Estimates for ideal, clean interfaces

{"compound": "orthorhombic TaNi3(001) grown on hexagonal Hf2S(0001)", "method": "estimated r2SCAN+rVV10", "work of separation [J m-2]": 4.69}
{"compound": "cubic Cu(110) grown on cubic Rb2SnCl6(111)", "method": "estimated r2SCAN+rVV10", "remark": "this method failed a lab check: work of separation", "work of separation [J m-2]": 1.03}
{"compound": "orthorhombic WTe2(001) grown on hexagonal NbSi2(10-10)", "method": "estimated r2SCAN+rVV10", "work of separation [J m-2]": 1.28}
{"compound": "cubic YSe(100) grown on cubic Nb3Pt(100)", "method": "estimated r2SCAN+rVV10", "work of separation [J m-2]": 2.21}